Calculated results with some random noise added

Within approximate HSE06, the Y_Zr-Y_Zr complex in monoclinic ZrO2 (remark: the host may rearrange around Y_Zr–Y_Zr(+2); the host may rearrange around Y_Zr(+1)) is found to have a pair binding energy ((Y_Zr-Y_Zr)^+2 from Y_Zr^+1 + Y_Zr^+1, positive if bound) of 1.3 eV. Within approximate HSE06, an O_i center in 4H-SiC is found to have a transition level ε(0/-2) measured from the VBM of 2.35 eV.